Estimates, from a fitted model

Columns: ML-estimated bandgap [electron volts]; ML-estimated formation enthalpy per atom [eV/atom]
EuTmCu<sub>0.75</sub>Ag<sub>0.25</sub>Se<sub>3</sub>: 1.8 -1.72
C<sub>2</sub>HgInN<sub>3</sub>: 3.5 0.32
K<sub>7</sub>La<sub>3</sub>Ru<sub>3</sub>W<sub>2</sub>O<sub>20</sub>: 1.3 -2.33
RbSe<sub>6</sub>As<sub>2</sub>Sb: 1.5 -0.39
Zr<sub>0.5</sub>Ti<sub>0.5</sub>GeSe<sub>3</sub> (Pnma): 0.78 -0.92
scandium aluminum silver telluride ScAlAg<sub>2</sub>Te<sub>4</sub> (I-4): 1.6 -0.61
ytterbium silver selenide Yb<sub>5</sub>AgSe<sub>8</sub>: 1.2 -1.69
Y(InSe<sub>2</sub>)<sub>3</sub>: 1.3 -1.00